hexagonal Al3HfSc2 (P63/mmc, No. 194) was studied in ML-r²SCAN, where its ε″ (interband, 0.5 eV) equals 61.
Within ML-r2SCAN+rVV10, tetragonal ordered InTe0.5Se0.5 (P4mm, No. 99) is found to have a R_min at the reflectivity dip of 30.5 %.
A P dopant on a S site in trigonal Cu2CaS2 (P-3m1, No. 164) was studied in ML-r2SCAN with HSE06 band edges (remark: further charges may be stable), where its trap depth Ec − Et (0/-) equals 2.11 eV.
Within ML-r2SCAN+rVV10 shifted to the HSE06 gap, orthorhombic ClSi (Pbca, No. 61) is found to have a predicted absorption onset relative to the band gap of 0.069 eV.
Within ML-r2SCAN+rVV10, hexagonal TlCuSeO4H (P63/m, No. 176) is found to have a ZPE of 91 meV atom⁻¹.
tetragonal LaCaB12 (P4/mmm, No. 123) was studied in ML-r²SCAN, where its volume equals 10.09 A^3/atom.
Within ML-r²SCAN, a neutral Se monovacancy in tetragonal AlSr2CuSe4 (I-4, No. 82) is found to have a change in total supercell magnetisation on introducing a vacancy of 0.002 μ_B.
HfTi4NbIn10Ga4 (R3m) was studied in ML-r²SCAN, where its ε″ (interband, 5 eV) equals 11.4.
triclinic Ga8CdTe6As4S (P-1, No. 2) was studied in ML-r2SCAN+rVV10, where its elastic modulus (E) equals 68 GPa.
tetragonal ZnTa4Si (P4/mcc, No. 124) was studied in ML-r²SCAN, where its R at λ = 650 nm equals 53.5 %.
Within ML-r2SCAN with HSE06 band edges, an interstitial H atom in rhombohedral ScLiSe2 (R-3m, No. 166) (at the allowed chemical potentials that minimize its formation energy) (remark: further charges may be stable) is found to have a charge-state -1 formation energy (EF at the VB maximum) of 3.53 eV.
hexagonal TaScB4 (P6/mmm, No. 191) was studied in ML-r²SCAN, where its R at λ = 650 nm equals 54.5 %.